Estimates from a network trained on simulations for possibly hypothetical materials:

We ran ML-r2SCAN meta-GGA on InSn2Y2(301) (P4/mbm, no. 127) and found that its surface energy per unit area is 0.78 J/m^2.

When CrSe3Si(3-1-21) (R-3, no. 148) is calculated with ML-r²SCAN+rVV10, the surface energy per unit area is 0.55 J/m^2.